Estimated by a model fitted to DFT

{"compound": "ZrO2", "space_group": "P21/c", "system": "Ni migration by the interstitial mechanism, monoclinic, charge +3", "method": "ML-DFT-HSE06", "migration barrier [eV]": 3.25}
{"compound": "silicon (Si)", "system": "defect pair of substitutional palladium and cobalt at an interstitial site (Pd(Si)–Co(i))", "method": "ML-DFT-HSE06", "pair binding energy for Fermi energy at mid-gap (positive means attraction) [eV]": 0.68}
{"compound": "disilicon dinitride oxide (Si2N2O)", "space_group": "Cmc21", "system": "defect pair of an indium-on-silicon substitution and fluorine at an interstitial site (In(Si)–F(i))", "method": "estimated DFT-HSE06", "pair binding energy for In(Si)⁻ + F(i)⁻ → (In(Si)-F(i))²⁻ (positive means attraction) [eV]": -0.29}
{"compound": "aluminum nitride (AlN)", "system": "defect pair of a nitrogen-site vacancy and nickel at an interstitial site (V(N)–Ni(i))", "method": "estimated DFT-HSE06", "remark": "shallow levels aren't counted", "trap level Et − Ev (+/0) [eV]": 3.8}
{"compound": "zircon (ZrSiO4)", "system": "defect pair of a rhenium-on-silicon substitution and an yttrium-on-silicon substitution (Re(Si)–Y(Si))", "method": "surrogate DFT-HSE06", "remark": "shallow levels aren't counted", "trap level Et − Ev (+/0) [eV]": 3.23}
{"compound": "β-Ga2O3", "space_group": "C2/m", "system": "Cu on Ga's site next to interstitial C", "method": "ML-predicted DFT-HSE06", "remark": "shallow levels aren't counted", "trap level Et − Ev (0/-) [eV]": 3.48}
{"compound": "α-alumina", "system": "defect pair of a barium-on-aluminum substitution and a hafnium-on-aluminum substitution (Ba(Al)–Hf(Al))", "method": "estimated DFT-HSE06", "pair binding energy for Ba(Al)⁻ + Hf(Al)⁻ → (Ba(Al)-Hf(Al))²⁻ (positive means attraction) [eV]": 0.25}
{"compound": "anatase TiO2", "space_group": "I41/amd", "system": "F on O's site next to O on Ti's site", "method": "ML-estimated DFT-HSE06", "pair binding energy for F(O)⁺ + O(Ti)²⁻ + 3 e⁻ → (F(O)-O(Ti))⁴⁻ (positive means attraction) [eV]": 1.04}
{"compound": "4H-silicon carbide", "system": "defect pair of a boron-on-silicon substitution and chromium at an interstitial site (B(Si)–Cr(i))", "method": "estimated DFT-HSE06", "remark": "shallow levels aren't counted", "trap level Et − Ev (0/-) [eV]": 3.06}
{"compound": "bixbyite scandium oxide", "system": "germanium diffusing interstitially, q=+4", "method": "estimated DFT-r2SCAN", "migration barrier [eV]": 2.18}
{"compound": "beta-silicon nitride", "system": "defect pair of a zirconium-on-silicon substitution and sodium at an interstitial site (Zr(Si)–Na(i))", "method": "ML-predicted DFT-HSE06", "remark": "shallow levels aren't counted", "trap level Et − Ev (+/0) [eV]": 3.71}
{"compound": "GaP", "space_group": "F-43m", "system": "Si migration by the interstitial mechanism, zinc-blende, charge +2", "method": "estimated DFT-r2SCAN", "migration barrier [eV]": 1.19}
{"compound": "2H-tungsten diselenide", "system": "defect pair of a hafnium-on-tungsten substitution and a titanium-on-tungsten substitution (Hf(W)–Ti(W))", "method": "estimated DFT-HSE06", "remark": "shallow levels aren't counted", "trap level Et − Ev (0/-) [eV]": 0.17}
{"compound": "zinc blende SiGe", "system": "defect pair of a silver-on-silicon substitution and a germanium-site vacancy (Ag(Si)–V(Ge)), compositionally ordered alloy", "method": "ML-estimated DFT-HSE06", "remark": "shallow levels aren't counted", "trap level Et − Ev (0/-) [eV]": 0.29}
{"compound": "gallium arsenide (GaAs)", "system": "carbon diffusing interstitially, q=-1", "method": "ML-estimated DFT-r2SCAN", "migration barrier [eV]": 0.83}
{"compound": "zinc oxide (ZnO)", "system": "defect pair of an oxygen-site vacancy and the zinc self-interstitial (V(O)–Zn(i))", "method": "estimated DFT-HSE06", "pair binding energy for V(O)²⁺ + Zn(i)²⁺ → (V(O)-Zn(i))⁴⁺ (positive means attraction) [eV]": -1.57}
{"compound": "gold (Au)", "system": "helium diffusing interstitially", "method": "ML-estimated DFT-r2SCAN", "migration barrier [eV]": 0.17}
{"compound": "germanium (Ge)", "system": "defect pair of substitutional manganese and manganese at an interstitial site (Mn(Ge)–Mn(i))", "method": "ML-predicted DFT-HSE06", "remark": "shallow levels aren't counted", "trap level Et − Ev (2+/+) [eV]": 0.03}
{"compound": "argutite (germanium dioxide)", "system": "defect pair of an iron-on-germanium substitution and a nitrogen-on-oxygen substitution (Fe(Ge)–N(O))", "method": "surrogate DFT-HSE06", "remark": "shallow levels aren't counted", "trap level Et − Ev (+/0) [eV]": 0.94}
{"compound": "alpha-quartz silica", "system": "defect pair of a magnesium-on-silicon substitution and sodium at an interstitial site (Mg(Si)–Na(i))", "method": "ML-estimated DFT-HSE06", "pair binding energy for neutral pair from neutral constituents (positive means attraction) [eV]": 6.93}
{"compound": "wurtzite beryllium oxide", "space_group": "P63mc", "system": "defect pair of an iron-on-beryllium substitution and a beryllium-site vacancy (Fe(Be)–V(Be))", "method": "ML-predicted DFT-HSE06", "pair binding energy for Fe(Be)⁺ + V(Be)⁰ → (Fe(Be)-V(Be))⁺ (positive means attraction) [eV]": 0.9}
{"compound": "rhombohedral lanthanum aluminate", "space_group": "R-3c", "system": "defect pair of a chlorine-on-oxygen substitution and a silicon-on-lanthanum substitution (Cl(O)–Si(La))", "method": "surrogate DFT-HSE06", "pair binding energy for Cl(O)²⁺ + Si(La)²⁺ → (Cl(O)-Si(La))⁴⁺ (positive means attraction) [eV]": 0.5}
{"compound": "o-hafnium oxide", "space_group": "Pca21", "system": "defect pair of a boron-on-hafnium substitution and a tantalum-on-hafnium substitution (B(Hf)–Ta(Hf))", "method": "estimated DFT-HSE06", "remark": "shallow levels aren't counted", "trap depth Ec − Et (2+/+) [eV]": 5.41}
{"compound": "gallium nitride (GaN)", "system": "defect pair of carbon at an interstitial site and lithium at an interstitial site (C(i)–Li(i))", "method": "surrogate DFT-HSE06", "remark": "shallow levels aren't counted", "trap level Et − Ev (3+/2+) [eV]": 0.63}